Surrogate-model predictions

Compound, Method, Remark, Result
I4/mcm Ta2B(211) on Pm-3m ScAl3(100), surrogate r2SCAN+rVV10, -, work of interfacial separation 3.48 J m-2
In(101) on Bi2O3(−101) (bismite structure), surrogate r2SCAN+rVV10, this method failed a lab check: a work of adhesion's change between two substrates, work of separation (WoS) 0.63 J m-2
orthorhombic RuB2(110)/tetragonal Pb2ZrTiO6(100) [perovskite (110)] interface, surrogate r2SCAN+rVV10, this method failed a lab check: work of separation, work of interfacial separation 2.09 J m-2
body-centered tetragonal In(101)/orthorhombic CoB(210) interface, surrogate r2SCAN+rVV10, -, work of interfacial separation 2.03 J m-2